Estimates for ideal, clean interfaces

We ran ML-predicted r²SCAN+rVV10 on the tetragonal iron platinum (101)/body-centered cubic tantalum(111) interface and found that its work of interfacial separation is 4.42 J/m².
We ran ML-predicted r²SCAN+rVV10 on scandium(0001) on top of aluminum phosphate (10$\bar{1}$2) (remark: this method failed a lab check: a work of adhesion's change between two substrates) and found that its work of separation (WoS) is 2.09 J/m².
When I4/mmm TiGa3(001) on I4/m Ti5Te4(110) is calculated with ML-predicted r²SCAN+rVV10, the work of interfacial separation is 1.47 J/m².
We ran ML-predicted r²SCAN+rVV10 on P63mc MgTe(10-10) on Fm-3m LiBr(100) and found that its work of interfacial separation is 0.36 J/m².